Learned estimates of DFT results for materials that may not exist (not simulated directly)

ML-r2SCAN+rVV10 run on In6TeO12 [R-3] finished: hole DOS effective mass = 13.2 m_0
ML-r2SCAN+rVV10 run on orthorhombic AgSbSe2 [P212121, No. 19] finished: hole DOS effective mass = 2.31 m_0
ML-r2SCAN+U run on Fr2NiFeH6 [Fm-3m] finished: hole DOS effective mass = 22.4 m_0
ML-DFT (r2SCAN) run on CsTa2(As3O10)(AsO4)2 [P-1] finished: hole DOS effective mass = 11.9 m_0